Approximate values: calculated results with some random noise added.

The segregation energy from bulk Si0.75Ge0.25 obtained with approximate HSE06 for In in place of Ge or Si at the interface of Si0.75Ge0.25 on Si(001) (1.69×10¹⁴ per cm²) (remark: the alloy is an ordered stand-in) is about 0.11 eV.
For a system consisting of a Sr–N defect pair (Sr_La–N_O) in hexagonal La2O3 (P-3m1, #164) (remark: N_O(+4) may not be converged), the approximate HSE06 pair binding energy (positive if bound) for N_O⁺⁴ + Sr_La⁻¹ → (N_O–Sr_La)⁺³ is about 1.09 eV.
The partitioning energy (bulk In0.5Al0.5As minus bulk In0.5Ga0.5As) obtained with approximate r2SCAN for Si in place of Al, Ga or In at the interface of In0.5Al0.5As on In0.5Ga0.5As(001) (1.44×10¹⁴ per cm²) is about 0.2 eV.
The approximate HSE06 number for the pair binding energy (positive if bound) for neutral defects of a vacancy–Sn defect pair (Vac_As–Sn_In) in CuAu-I ordered InGaAs2 (P-4m2, #115, an ordered alloy) is about -0.33 eV.
Estimated hole barrier from WSe2 into WSTe for the WSTe/WSe2 vdW heterojunction (remark: this method failed a lab check: barrier for holes) (approximate r2SCAN+rVV10 with HSE06 band edges): about -0.90 eV.
Our approximate r2SCAN estimate of the barrier to long-range migration in three dimensions for S migration by the vacancy mechanism in TiN (Fm-3m, rock-salt, on N's site, paired with a vacancy of N) is about 4.1 eV.
In the approximate r2SCAN description of a Na–Ag defect pair (Na_Cd–Ag_Cd) in CdTe, the trap level E_t − E_v (0/−2) is about 0.45 eV.
Within approximate r2SCAN+rVV10 with HSE06 band edges, the electron barrier from InSb into CuScS2 for InSb(110) with a CuScS2(11-20) overlayer comes to about 1.15 eV.
The pair binding energy (positive if bound) for B_Si⁻¹ + vanadium_Si⁻¹ → (B_Si–vanadium_Si)⁻² obtained with approximate r2SCAN for B on Si's site next to vanadium (V, which isn't a vacancy) on Si's site in 4H-SiC (P63mc) is about -0.34 eV.
For reference, the approximate r2SCAN barrier to long-range migration in three dimensions for C diffusing interstitially in corundum Al2O3 (R-3c, #167, 2- charge state) is about 1.96 eV.
The short answer is that the approximate HSE06 segregation energy from bulk In0.5Ga0.5As for B in place of Al, Ga or In at the interface of In0.5Al0.5As on In0.5Ga0.5As(001) (1.44×10¹⁴ per cm²) is about 0.0 eV.
This section concerns Mn substituting for Al, Ga or In at the In0.5Al0.5P/In0.5Ga0.5P(001) interface (1.55×10¹⁴ per cm²), whose E(In site, bulk In0.5Ga0.5P) − E(main interface site) in approximate r2SCAN is about 0.1 eV.
In the approximate PBE0 description of a Cu–C defect pair (Cu_i–C_O) in corundum (Al2O3) (remark: C_O–Cu_i(+5) can rearrange into a lower defect; C_O–Cu_i(+5) may not be converged; the host may rearrange around C_O–Cu_i(+5); a level of C_O–Cu_i may be missing), the pair binding energy (positive if bound) for C_O⁺³ + Cu_i⁺² → (C_O–Cu_i)⁺⁵ is about -1.2 eV.
The work of separation for Ti3Al(10-10) grown on BAs(110) (remark: this method failed a lab check: work of separation), according to approximate r2SCAN+rVV10, is 3.6 J/m².
Modelling Ga migration by the vacancy mechanism in Au (Fm-3m, fcc, on Au's site, paired with a vacancy of Au) with approximate r2SCAN, one finds that the E_b(sol–vac) (attraction positive) is about 0.2 eV.
Approximate HSE06 puts the segregation energy from bulk GaAs for substitutional Fe on the Al or Ga site at the Al0.25Ga0.75As/GaAs(001) heterointerface (1.56×10¹⁴ per cm²) at 0.0 eV.
For a S–F defect pair (S_O–F_O) in beta-Ga2O3, we find the approximate r2SCAN metastable trap level E_t − E_v (+3/+2) to be 1.0 eV.
